Estimated by a model fitted to DFT

At the ML-predicted HSE06 level, a C–W defect pair (C_i–W_Hf) in monoclinic HfO2 shows a binding energy (positive if they attract) (Fermi level at the host's own trapped hole's level) of -1.64 eV.